Surrogate-model predictions

crystal; functional; remark; W_sep [J m⁻²]
P-3m1 Ag2F(01-11) on Cmcm LaRh(010); ML-r2SCAN+rVV10; -; 2.28
orthorhombic TiSi(001) on top of orthorhombic Rb2PtS2(011); ML-r2SCAN+rVV10; this method failed a lab check: work of separation; 0.69